Predictions of a model fitted to DFT for possibly hypothetical materials:

compound & theory & remark & result \\
\hline
tetragonal RbN$_3$ (100)/monoclinic LuNbO$_4$ (110) interface & ML-r2SCAN+rVV10 with HSE06 band edges & - & valence band step from LuNbO$_4$ to RbN$_3$ 0.43 eV \\
Fm-3m HoN(100) on Pnma SrZnO2(101) & ML-r2SCAN+rVV10 with HSE06 band edges & 4f levels left out & valence band step from SrZnO$_2$ to HoN 2.38 eV \\
monoclinic SrAl$_4$O$_7$ (001)/cubic PbS (100) interface & ML-r2SCAN+rVV10 with HSE06 band edges & - & valence band step from PbS to SrAl$_4$O$_7$ -2.75 eV \\
cubic MgS (100)/cubic PtP$_2$ (110) interface & ML-r2SCAN+rVV10 with HSE06 band edges & - & valence band step from PtP$_2$ to MgS -1.27 eV \\
P42/nmc HfO2(001) on P63/mmc Al5C3N(0001) & ML-r2SCAN+rVV10 with HSE06 band edges & - & valence band step from Al$_5$C$_3$N to HfO$_2$ -3.68 eV \\
I4/mmm OsAl2(101) on Fm-3m MnSe(100) & ML-r2SCAN+rVV10 with HSE06 band edges & - & valence band step from MnSe to OsAl$_2$ 0.76 eV \\
I-42d CuGaS2(110) on Fd-3m Ge(100), fit 3 & ML-r2SCAN+rVV10 with HSE06 band edges & - & valence band step from Ge to CuGaS$_2$ -1.10 eV \\
R-3 CaPtF6(01-12) on P21/m ZrSe3(001) & ML-r2SCAN+rVV10 with HSE06 band edges & - & valence band step from ZrSe$_3$ to CaPtF$_6$ -3.30 eV \\
cubic CdF$_2$ (111)/cubic RbBr (100) interface & ML-r2SCAN+rVV10 with HSE06 band edges & - & valence band step from RbBr to CdF$_2$ -2.23 eV \\
orthorhombic Cd$_2$GeAs$_4$ (001)/rock-salt MgO (100) interface & ML-r2SCAN+rVV10 with HSE06 band edges & - & valence band step from MgO to Cd$_2$GeAs$_4$ 1.64 eV \\
orthorhombic SrGa$_2$Te$_4$ (010)/hexagonal CaAgP (0001) interface & ML-r2SCAN+rVV10 with HSE06 band edges & - & valence band step from CaAgP to SrGa$_2$Te$_4$ -1.53 eV \\
trigonal MgCl$_2$ (0001)/orthorhombic InI (001) interface & ML-r2SCAN+rVV10 with HSE06 band edges & - & valence band step from InI to MgCl$_2$ -4.07 eV \\
SiC (100) (F-43m)/cubic MgSe (100) interface & ML-r2SCAN+rVV10 with HSE06 band edges & - & valence band step from MgSe to SiC 0.41 eV \\
cubic PbS (111)/α-Cr$_2$O$_3$ (01-12) interface & ML-r2SCAN+rVV10 with HSE06 band edges & - & valence band step from Cr$_2$O$_3$ to PbS 2.38 eV \\
antifluorite K2Te(111)/rhombohedral BaSnF6(11-20) junction & ML-r2SCAN+rVV10 with HSE06 band edges & - & valence band step from BaSnF$_6$ to K$_2$Te 6.40 eV \\
orthorhombic InI (001)/rhombohedral RbLuSe$_2$ (11-20) interface & ML-r2SCAN+rVV10 with HSE06 band edges & - & valence band step from RbLuSe$_2$ to InI 0.62 eV \\
rhombohedral KHoS$_2$ (0001)/ilmenite-type CaSnO$_3$ (01-12) interface & ML-r2SCAN+rVV10 with HSE06 band edges & 4f levels left out & valence band step from CaSnO$_3$ to KHoS$_2$ 3.17 eV \\
Fm-3m PbSe(100) on Fd-3m Ge(111) & ML-r2SCAN+rVV10 with HSE06 band edges & - & valence band step from Ge to PbSe -0.40 eV \\
wolframite NiWO$_4$ (120)/rhombohedral CaPtF$_6$ (01-12) interface & ML-r2SCAN+rVV10 with HSE06 band edges & - & valence band step from CaPtF$_6$ to NiWO$_4$ 1.35 eV \\
Pnma Ca2SiO4(100) on I-4 BAsO4(100) & ML-r2SCAN+rVV10 with HSE06 band edges & - & valence band step from BAsO$_4$ to Ca$_2$SiO$_4$ 4.33 eV \\
perovskite NdScO$_3$ (100)/tetragonal Ga$_2$AsP (100) [zincblende (110)] interface, lattice match 4 & ML-r2SCAN+rVV10 with HSE06 band edges & 4f levels left out & valence band step from Ga$_2$AsP to NdScO$_3$ -3.01 eV \\
rock-salt KI (100)/tetragonal Ba$_2$HfS$_4$ (110) interface & ML-r2SCAN+rVV10 with HSE06 band edges & - & valence band step from Ba$_2$HfS$_4$ to KI -0.58 eV \\
tetragonal Cu$_2$CdSnS$_4$ (001)/tetragonal ZrO$_2$ (001) interface & ML-r2SCAN+rVV10 with HSE06 band edges & - & valence band step from ZrO$_2$ to Cu$_2$CdSnS$_4$ 3.75 eV \\
rutile CoF$_2$ (101)/orthorhombic InGaN$_2$ (110) [wurtzite (10-10)] interface & ML-r2SCAN+rVV10 with HSE06 band edges & - & valence band step from InGaN$_2$ to CoF$_2$ -0.87 eV \\